Surrogate-model predictions

Crystal, Space group, Case, Theory, Remark, Result
4H-SiC, -, B–Mg defect pair (B(C)–Mg(Si)), ML-estimated HSE, shallow levels aren't counted, double acceptor level (-/2-) above Ev 1.76 eV
HfO2, Pca21, Lu on Hf's site next to a vacancy of O, surrogate HSE, -, "binding energy Eb (Lu(Hf) (q = -1) + V(O) (q = +2) → (Lu(Hf)–V(O)) (q = +1), energy cost of separating the pair) 0.72 eV"